Machine-learning estimates (not calculations).

We ran ML-r²SCAN+rVV10 on amorphous Si64Al30Co6 oxynitride with 41% N (remark: a learned potential made the glass) and found that its energy of formation ΔEf is -2.14 eV/atom.
We ran ML-r²SCAN+rVV10 on amorphous Ge18As52Te22S8 (at.%) (remark: a learned potential made the glass) and found that its energy of formation ΔEf is 0.07 eV/atom.
When amorphous Hf36Sb51Se13 (at.%) is calculated with ML-r²SCAN+rVV10 (remark: a learned potential made the glass), the energy of formation ΔEf is -0.45 eV/atom.
We ran ML-r²SCAN+rVV10 on amorphous Ta2O5–MgO–TiO2 (29.9 mol% Ta2O5, 46.8 mol% MgO, 23.4 mol% TiO2) (remark: a learned potential made the glass) and found that its energy of formation ΔEf is -3.10 eV/atom.
We ran ML-r²SCAN+rVV10 on amorphous Ge31Te20S49 (at.%) (remark: a learned potential made the glass) and found that its energy of formation ΔEf is -0.19 eV/atom.
When amorphous Sb48Te5Se47 (at.%) is calculated with ML-r²SCAN+rVV10 (remark: a learned potential made the glass), the energy of formation ΔEf is -0.12 eV/atom.
When amorphous Ge14Se86 (at.%) is calculated with ML-r²SCAN+rVV10 (remark: a learned potential made the glass), the energy of formation ΔEf is -0.03 eV/atom.
When amorphous As14Te59Se27 is calculated with ML-r²SCAN+rVV10 (remark: a learned potential made the glass), the energy of formation ΔEf is 0.09 eV/atom.
When amorphous ZnO–WO3–TiO2 (53 mol% ZnO, 26 mol% WO3, 21 mol% TiO2) is calculated with ML-r²SCAN+rVV10 (remark: a learned potential made the glass), the energy of formation ΔEf is -2.23 eV/atom.
We ran ML-r²SCAN+rVV10 on amorphous SiO2–B2O3–P2O5 (67.5 mol% SiO2, 19.9 mol% B2O3, 12.6 mol% P2O5) (remark: a learned potential made the glass) and found that its energy of formation ΔEf is -2.69 eV/atom.
When amorphous Si0.87Mg0.13O0.82N0.7 is calculated with ML-r²SCAN+rVV10 (remark: a learned potential made the glass), the energy of formation ΔEf is -2.01 eV/atom.
When amorphous ZnO–Ga2O3–In2O3–SnO2 (39.7 mol% ZnO, 19.9 mol% Ga2O3, 17.1 mol% In2O3, 23.3 mol% SnO2) is calculated with ML-r²SCAN+rVV10 (remark: a learned potential made the glass), the energy of formation ΔEf is -1.79 eV/atom.